At the ML-r²SCAN+rVV10 level, the (001) surface of Sn5SO4 in I4/m shows an E_vac − E_VBM of 4.74 eV.
At the ML-r²SCAN level, the V_Ca^{0} defect in ordered CaAl0.8Ga1.2O4 in #149 (Ca-rich limit) shows a formation energy of 10.47 eV.
At the ML-r²SCAN+rVV10 with HSE06 band edges level, Zn(0001) on C(111) (diamond structure) shows a Φ_Bn of 3.74 eV.
According to ML-r²SCAN, Ir4Rb12Br3F21 in #92 has an electron effective mass m* of 5.4 m0.
At the ML-r²SCAN level, TcSi3 on amorphous HfO2 (remark: a learned potential made the glass; this method failed a lab check) shows a Φ_m,eff of 3.85 eV.
According to ML-r²SCAN+rVV10, GdAlBr6 in C2 has an E_form of -1.67 eV/atom.
At the ML-r²SCAN level, an isolated Ge solute atom in beta-wolfram shows a solution enthalpy referenced to the pure solute element of 0.83 eV.
At the ML-r²SCAN level, MnRh2O2S2 in #12 shows an electron effective mass m* of 1.03 m0.
According to ML-r²SCAN, InNb6Si in #81 has an electron-phonon resistivity at 300 K of 162 uOhm cm.
At the ML model of a dielectric-dependent hybrid+SOC level, the junction between SrxPb1−xZrO3 (x = 0.5) and strontium zirconate, pseudomorphic on BiInO3(001) (remark: this method failed a lab check) shows a conduction band lineup (SrZrO3 measured from Sr0.5Pb0.5ZrO3) of 0.29 eV.
At the ML-r²SCAN level, Zn2Cu8Sc in #12 shows an E_form of -0.10 eV/atom.
At the ML-r²SCAN level, Fe2Sc5BP4 in #156 shows a plasma energy of 1.72 eV.